## V3Ga7 (Im-3m), (111) surface
ML-r²SCAN results
hydrogen adsorption energy calculated with the r²SCAN functional: -0.5 eV

## orthorhombic Pd3TlZr2(110) surface (Immm)
ML-RPBE results
DFT-RPBE adsorption energy E_ads of H: -0.4 eV

## Ge2Ga5 (P4/mbm), (211) surface
an ML model of the study of adsorption in HSE06+D4 (starting from r²SCAN's structures) results
E_ads of CO (HSE06+D4): -0.4 eV

## rhombohedral SnCuRu3Se2(0001) surface (R-3m)
an ML model of the study of adsorption in HSE06 (starting from r²SCAN+rVV10's structures) results
DFT-HSE06 adsorption energy of atomic hydrogen: -0.5 eV